Machine-learning estimates, not calculations

Formula; Functional; Remark; Result
Fm-3m Co2FeGa(111) on Pm-3n Mo3Si(111); ML-r2SCAN+rVV10; -; separation work 6.09 J/m^2
Fm-3m Ni(110) on P-421m AgYTe2(100); ML-r2SCAN+rVV10; this method failed a lab check: work of separation; separation work 2.04 J/m^2
P63mc ZnO(11-20) on Pnma LaScO3(001); ML-r2SCAN+rVV10; -; separation work 1.57 J/m^2
orthorhombic Sb₂Se₃(100) on orthorhombic LiC(101); ML-r2SCAN+rVV10; -; separation work 0.24 J/m^2
orthorhombic AlGaN₂(100) [wurtzite (11-20)] on monoclinic HfS₃(001); ML-r2SCAN+rVV10; -; separation work 0.32 J/m^2
film of Y(0001) on Nb₂O₅(111) (B-type pentoxide type); ML-r2SCAN+rVV10; this method failed a lab check: a work of adhesion's change between two substrates; ideal work of separation (W_sep) 3.78 J/m^2
Fm-3m TiC(100) on Im-3 IrAs3(100); ML-r2SCAN+rVV10; this method failed a lab check: work of separation; separation work 1.53 J/m^2
film of TiN(001) on KMgF₃(110) (cubic perovskite type); ML-r2SCAN+rVV10; this method failed a lab check: a work of adhesion's change between two substrates; ideal work of separation (W_sep) 0.69 J/m^2
fluorite-type HgF₂(100) on tetragonal KrF₂(101); ML-r2SCAN+rVV10; -; separation work 0.37 J/m^2
WC-type MoP(101̄0) on orthorhombic SrCaSi(100); ML-r2SCAN+rVV10; this method failed a lab check: work of separation; separation work 1.6 J/m^2
P63/mmc Sr(10-11) on Im-3m Na(100); ML-r2SCAN+rVV10; -; separation work 0.56 J/m^2
monoclinic NbTe₂(101̄) on orthorhombic Co₂Si(100); ML-r2SCAN+rVV10; -; separation work 2.28 J/m^2